Machine-learning estimates, not calculations

Q: What does surrogate r2SCAN+rVV10 give for tetragonal FePt (100) on top of orthorhombic Pd7Se4 (100)?
A: The work per unit area to separate the interface into two free surfaces is 2.93 J/m^2.

Q: What does surrogate r2SCAN+rVV10 give for body-centered tetragonal In (110) on top of antifluorite Rh2P (110)?
A: The work per unit area to separate the interface into two free surfaces is 2.54 J/m^2.

Task: estimate the surrogate r2SCAN+rVV10 result for orthorhombic YGe (010) on top of cubic ZnS (110) (remark: this method failed a lab check: work of separation).
Answer: work per unit area to separate the interface into two free surfaces 1.15 J/m^2

Task: estimate the surrogate r2SCAN+rVV10 result for R-3c Ti2O3(0001) on Fd-3m Ge(111) (remark: this method failed a lab check: work of separation).
Answer: work per unit area to separate the interface into two free surfaces 1.28 J/m^2

Task: estimate the surrogate r2SCAN+rVV10 result for rhombohedral Te4O9 (0001) on top of orthorhombic RuGa2 (001).
Answer: work per unit area to separate the interface into two free surfaces 1.3 J/m^2

Q: What does surrogate r2SCAN+rVV10 give for cubic Sc3InN (110) on top of CrB-type TaB (001)?
A: The work per unit area to separate the interface into two free surfaces is 2.97 J/m^2.

Task: estimate the surrogate r2SCAN+rVV10 result for hexagonal PdTe (0001) on top of cubic YH2 (111).
Answer: work per unit area to separate the interface into two free surfaces 2.01 J/m^2

Q: What does surrogate r2SCAN+rVV10 give for rock-salt NaI (100) on top of tetragonal Rb2HgO2 (001)?
A: The work per unit area to separate the interface into two free surfaces is 0.16 J/m^2.

Q: What does surrogate r2SCAN+rVV10 give for rhombohedral Zr3O (0001) on top of rhombohedral Bi2Se3 (0001) (remark: this method failed a lab check: work of separation)?
A: The work per unit area to separate the interface into two free surfaces is 2.62 J/m^2.

Task: estimate the surrogate r2SCAN+rVV10 result for Fm-3m KBr(110) on Cmcm Sr2Ta2O7(010).
Answer: work per unit area to separate the interface into two free surfaces 0.48 J/m^2

Q: What does surrogate r2SCAN+rVV10 give for hexagonal CuS (0001) on top of tetragonal CuAlSe2 (101) (remark: this method failed a lab check: work of separation)?
A: The work per unit area to separate the interface into two free surfaces is 0.71 J/m^2.

Task: estimate the surrogate r2SCAN+rVV10 result for the interface between Ag (111) and HfO2 (−111) (baddeleyite structure) (remark: this method failed a lab check: a work of adhesion's change between two substrates).
Answer: reversible work per unit area to separate the interface into two free surfaces 0.76 J/m^2

Task: estimate the surrogate r2SCAN+rVV10 result for cubic NbO (110) on top of cubic BaS (100) (remark: this method failed a lab check: work of separation).
Answer: work per unit area to separate the interface into two free surfaces 0.74 J/m^2

Q: What does surrogate r2SCAN+rVV10 give for hexagonal Co (0001) on top of tetragonal BaTe3 (101) (remark: this method failed a lab check: work of separation)?
A: The work per unit area to separate the interface into two free surfaces is 1.75 J/m^2.

Q: What does surrogate r2SCAN+rVV10 give for Pm-3m Ca3PN(100) on I4/mmm Ba2SnO4(001)?
A: The work per unit area to separate the interface into two free surfaces is 0.83 J/m^2.

Q: What does surrogate r2SCAN+rVV10 give for tetragonal Nb3Si2 (100) on top of orthorhombic Ag3PS4 (100) (remark: this method failed a lab check: work of separation)?
A: The work per unit area to separate the interface into two free surfaces is 2.59 J/m^2.